# Approximate values from a learned model for materials that may not exist (not calculations)

Within ML-GW (G0W0 from r2SCAN), Sn2IrRhTa2 (space group Pm) is found to have an estimated SOC-corrected minimum direct gap of 1.44 eV.